Estimated by a model fitted to DFT

compound, functional, remark, work of separation [J/m²]
P21/c Co2Al9(001) on Immm RbO(001), surrogate r2SCAN+rVV10, this method failed a lab check: work of separation, 0.3
ZnCN₂(100) with a Cd(101̄0) overlayer, surrogate r2SCAN+rVV10, this method failed a lab check: work of separation, 0.4
SrN₆(011) with a SrP(101̄0) overlayer, surrogate r2SCAN+rVV10, -, 0.7
CoPt(100) with a NbSi₂(101̄1) overlayer, surrogate r2SCAN+rVV10, -, 4.5